Q: What does ML-HSE give for MnSn4Te5 in I4?
A: The predicted Eg is 0.6 eV.

Q: What does ML-HSE give for Bi2Ge3O9 in C2/c, #15?
A: The predicted Eg is 4.6 eV.

Q: What does ML-HSE give for B10H6N6O3 in P4/m, #83?
A: The predicted Eg is 5.6 eV.

Q: What does ML-HSE give for Bi3GdCl3F9 in C2/c, #15?
A: The predicted Eg is 5.3 eV.

Q: What does ML-HSE give for Bi3VTe8 in R-3m?
A: The predicted Eg is 0.0 eV.

Task: estimate the ML-HSE result for zinc cobaltite in R-3, #148.
Answer: predicted Eg 3.7 eV

Task: estimate the ML-HSE result for Mo2Mg3Na3N7 in Cc, #9.
Answer: predicted Eg 3.2 eV

Task: estimate the ML-G0W0 with spin-orbit coupling result for TaPO4 in Pa-3, #205.
Answer: predicted Eg 3.4 eV

Q: What does ML-HSE give for RhNiHf in Pnma, #62?
A: The predicted Eg is 0.0 eV.

Q: What does ML-HSE give for Fe15Sb9P5 in Pmc2_1, #26?
A: The predicted Eg is 0.0 eV.

Task: estimate the ML-GW (G0W0 from HSE06) result for PuAgNaS3 in P2_1/m, #11.
Answer: predicted Eg 1.3 eV

Q: What does ML-HSE give for La9P2Ir2Se4S in P6/mmm, #191?
A: The predicted Eg is 0.0 eV.